Estimated by a model fitted to DFT

Formula & Space group & System & Method & Result \\
\hline
beta-Si3N4 & - & vacancy-La pair (v_N–La_Si) & estimated HSE & association energy ((La_Si–v_N)^{-1} from La_Si^{-1} + v_N^{0}, positive means attraction) 2.74 eV \\
CaF2 & Fm-3m & Li-In pair (Li_i–In_Ca) & ML-HSE & association energy (neutral defects, positive means attraction) 2.4 eV \\
3C-SiC & - & Sn-P pair (Sn_Si–P_C) & ML-HSE & association energy (neutral defects, positive means attraction) -0.26 eV \\
B4 ZnO & - & Li-In pair (Li_i–In_Zn) & ML-estimated HSE & association energy ((In_Zn–Li_i)^{+2} from In_Zn^{+1} + Li_i^{+1}, positive means attraction) -0.49 eV \\
monoclinic HfO2 & P2_1/c & In-Cu pair (In_Hf–Cu_Hf) & ML-estimated HSE & association energy ((Cu_Hf–In_Hf)^{-1} from Cu_Hf^{0} + In_Hf^{-1}, positive means attraction) 0.64 eV \\
monoclinic ZrO2 & P2_1/c & F-Cu pair (F_i–Cu_Zr) & estimated HSE & association energy ((Cu_Zr–F_i)^{0} from Cu_Zr^{0} + F_i^{0}, positive means attraction) 1.37 eV \\
theta-Al2O3 & C2/m & F-Sr pair (F_i–Sr_Al) & surrogate HSE & association energy ((Sr_Al–F_i)^{-2} from Sr_Al^{-1} + F_i^{-1}, positive means attraction) 0.2 eV \\
zinc-blende SiGe & F-43m & P on Si's site next to interstitial Cu, an ordered alloy & estimated HSE & association energy ((P_Si–Cu_i)^{+2} from P_Si^{+1} + Cu_i^{+1}, positive means attraction) -0.28 eV \\
InGaZnO4 & P2/m & Hf-Br pair (Hf_Zn–Br_O), ordered alloy & ML-HSE & association energy (neutral defects, positive means attraction) -0.79 eV \\
C & Fd-3m & Fe-N pair (Fe_i–N_C) & ML-predicted HSE & association energy (n-type limit, EF = Ec, positive means attraction) 2.28 eV \\
diamond cubic Si & - & P-Ge pair (P_Si–Ge_Si) & ML-predicted HSE & association energy (neutral defects, positive means attraction) -0.01 eV \\
rutile SnO2 & - & Ta-Nb pair (Ta_Sn–Nb_Sn) & ML-HSE & association energy (n-type limit, EF = Ec, positive means attraction) -0.22 eV \\